Surrogate-model predictions (not first-principles results):

| compound | symmetry | case | functional | remark | result |
|---|---|---|---|---|---|
| largely disordered Pt3Y on amorphous HfO2 with 2 O/nm² between them | - | - | ML-r²SCAN | a learned potential made the glass; this method failed a lab check | EWF 4.71 eV |
| HLiS | P4/nmm | (001)-oriented surface, from the bulk band edges | ML-HSE06 | - | ionization potential (IP) 6.02 eV |